| Formula | Space group | Theory | Remark | Result |
|---|---|---|---|---|
| monolayer InSe on MoSi2(110) | - | ML-r2SCAN+rVV10 | - | unrelaxed work of separation 0.79 J/m² |
| (Ta2O5)0.46(TeO2)0.54 glass | - | ML-r2SCAN+rVV10 | a learned potential made the glass | Young's modulus 73 GPa |
| amorphous Ge33Al21Zr46 | - | ML-r2SCAN with HSE06's shift | a learned potential made the glass; this method failed a lab check | predicted Tauc gap 2.63 eV |
| Au4Cu2Pd27Ta3 | Pm | ML-r2SCAN | - | predicted band gap 0.00 eV |